Surrogate-model predictions

compound & symmetry & case & functional & remark & result \\
\hline
monoclinic HfO2 & P21/c & W on Hf's site next to interstitial Li & ML-estimated HSE & shallow levels aren't counted & (1+/0) level's depth below the conduction band minimum 1.18 eV \\
beta-Si3N4 & P63/m, #176 & Zn incorporated on the Si sublattice paired with Sc incorporated on the Si sublattice & ML-predicted HSE & shallow levels aren't counted & (1-/2-) level's depth below the conduction band minimum 4.41 eV \\
h-BN & - & Fe in an interstitial position paired with Ti incorporated on the B sublattice & estimated HSE & shallow levels aren't counted & (2+/1+) level's depth below the conduction band minimum 4.21 eV \\
m-ZrO2 & - & Ni in an interstitial position paired with In incorporated on the Zr sublattice & surrogate HSE & shallow levels aren't counted & (2-/3-) level's depth below the conduction band minimum 0.03 eV \\